Surrogate-model predictions

compound & functional & remark & work of separation [J/m2] \\
\hline
tetragonal BaHfN$_{2}$(001)/rhombohedral KErS$_{2}$(10$\bar{1}$4) & surrogate r2SCAN+rVV10 & - & 1 \\
Immm V3B4(110) on P4/mcc NbTe4(100) & surrogate r2SCAN+rVV10 & - & 1.26 \\
I41/amd Sn(100) on P42/mnm IrO2(100) & surrogate r2SCAN+rVV10 & - & 2.19 \\
diamond-structured carbon(001)–palladium(001) interface & surrogate r2SCAN+rVV10 & this method failed its lab check & 3.33 \\